| formula | functional | remark | work per unit area to separate the interface without relaxation [J m⁻²] |
|---|---|---|---|
| Al3Pd/amorphous Al2O3 interface | ML-r²SCAN | a learned potential made the glass | 1.6 |
| crystalline MoZrC2/amorphous Al2O3 interface | ML-r²SCAN | a learned potential made the glass | 1.3 |
| crystalline Ti3Y on amorphous HfO2 with 7 O/nm² between them | ML-r²SCAN | a learned potential made the glass | 3.4 |
| MnPt/amorphous Al2O3 interface | ML-r²SCAN | a learned potential made the glass | 1.7 |
| MgTi/amorphous HfO2 interface | ML-r²SCAN | a learned potential made the glass | 2.4 |
| crystalline TaZrC2/amorphous HfSiO4 interface | ML-r²SCAN | a learned potential made the glass | 1.3 |
| Al3Ag/amorphous HfO2 interface | ML-r²SCAN | a learned potential made the glass | 1.9 |
| Fe3Sn on amorphous Al2O3 | ML-r²SCAN | a learned potential made the glass | 0.4 |